a-SnAlTe (atomic ratio Sn:Al:Te = 7:5:88) by ML-r²SCAN+rVV10 (remark: a learned potential made the glass) -> modulus of elasticity in tension 20.8 GPa
a-In–Sn–P–O (26 at.% In, 8.2 at.% Sn, 3 at.% P and 62.8 at.% O) by ML-r²SCAN+rVV10 (remark: a learned potential made the glass) -> modulus of elasticity in tension 105 GPa